Formula, Space group, Method, Remark, Result
BaZrSn4GeO12, P-1, ML-r2SCAN, -, m_e* 0.61 m₀
In0.6875Al0.3125As0.875P0.125/AlSb on InAs(001), -, ML-HSE06 + spin-orbit coupling, this method failed a lab check, valence band offset (In₀.₆₈₇₅Al₀.₃₁₂₅As₀.₈₇₅P₀.₁₂₅ relative to AlSb) -0.33 eV
Ni3Ru on amorphous ZrO2 with 2 O/nm² between them, -, ML-r2SCAN, a learned potential made the glass; this method failed a lab check, "effective gate work function φ_m,eff 4.67 eV"
(Al₂O₃)₀.₅₇₈(Ta₂O₅)₀.₂₅₇(TiO₂)₀.₁₆₅ glass, -, ML-r²SCAN with HSE06's shift, a learned potential made the glass; this method failed a lab check, estimated optical band gap E_g from the Tauc plot 4.51 eV
In0.5Al0.1875Ga0.3125As/In0.625Al0.375As0.875P0.125 on InP(001), -, ML-HSE06 + spin-orbit coupling, this method failed a lab check, conduction band offset (In₀.₆₂₅Al₀.₃₇₅As₀.₈₇₅P₀.₁₂₅ relative to In₀.₅Al₀.₁₈₇₅Ga₀.₃₁₂₅As) 0.22 eV
Y0.5Bi0.5Sc0.75Lu0.25O3/LaAlO3 on SrTiO3(001), -, an ML model of a dielectric-dependent hybrid + spin-orbit coupling, this method failed a lab check, valence band offset (Y₀.₅Bi₀.₅Sc₀.₇₅Lu₀.₂₅O₃ relative to LaAlO₃) 1.08 eV
GeH₂Cl₂O₇, No. 19, ML-HSE06, -, estimated bandgap 6.28 eV
interface of β-(AlₓGa₁₋ₓ)₂O₃ (x = 0.375) with β-InGaO₃ on a (010) β-Ga₂O₃ substrate, -, an ML model of a dielectric-dependent hybrid + spin-orbit coupling, this method failed a lab check, conduction band offset (β-InGaO₃ relative to β-Al₀.₇₅Ga₁.₂₅O₃) -1.61 eV